We used a machine-learned model to estimate what the named method would give for every value below; these are not calculations or measurements. Some random noise has been added.

Note that the surrogate r2SCAN meta-GGA dopant segregation energy (positive if the dopant prefers the semiconductor interior to every interface site) for a single B interstitial located at the Si(111)/Fe$_{3}$Si boundary (remark: an idealized interface) is -2.6 eV.
Evaluating the segregation energy per dopant atom for interstitial F at the interface of Si(001) with an overlayer of RhGe (remark: an idealized interface) with surrogate r2SCAN meta-GGA gives about -1.9 eV.
What does surrogate r2SCAN meta-GGA give for the minimum segregation energy (interface minus semiconductor interior, at the most favourable site) of the Hf_i defect at the interface of ZrCu$_{5}$ on Si(111) (remark: an idealized interface)? -1.4 eV.
Next is an extra Nb atom between lattice sites at the buried interface of LaGe-covered Si(111) (remark: an idealized interface), where surrogate r2SCAN meta-GGA puts the interfacial dopant segregation energy at -1.64 eV.
Within the surrogate r2SCAN meta-GGA approximation, the dopant segregation energy for a substitutional Mg atom placed at the Pt$_{3}$Ga-on-Si(001) interface (remark: an idealized interface) takes the value -3.1 eV.
For Se on the Si sublattice at the plane of contact between LaH$_{2}$ and Si(111) (remark: an idealized interface), surrogate r2SCAN meta-GGA gives the segregation energy (best interface site versus semiconductor bulk, negative values favour pile-up) as -1.2 eV.
This section concerns substitutional Bi sitting between the HfSi film and the SiGe(001) surface (remark: an idealized interface), whose solute segregation energy (energy with the dopant at its preferred interface site less that with it in the semiconductor) in surrogate r2SCAN meta-GGA is -1.2 eV.
Density functional theory with surrogate r2SCAN meta-GGA puts the segregation energy (negative when the best interface site is more stable than a site inside the semiconductor) for an extra Li atom between lattice sites where a-Hf$_{0.9}$Si$_{0.1}$O$_{1.45}$N$_{0.36}$ meets SiGe(001) (remark: an idealized interface; a learned potential made the glass) at -2.09 eV.
What does surrogate r2SCAN meta-GGA give for the segregation energy of one Pt atom in an interstitial position at the interface of Si(001) with an overlayer of PtGe (remark: an idealized interface)? -1.7 eV.
The entry for interstitial Ru placed at the Zr$_{2}$Si (relaxed from COD 2310931)-on-Si(111) interface (remark: an idealized interface) records the surrogate r2SCAN meta-GGA interfacial dopant segregation energy as -1.58 eV.
For VN (rock salt) on Si(001) with Be at a site normally held by Si at the interface (remark: an idealized interface), surrogate r2SCAN meta-GGA gives the interfacial segregation energy as -2.4 eV.
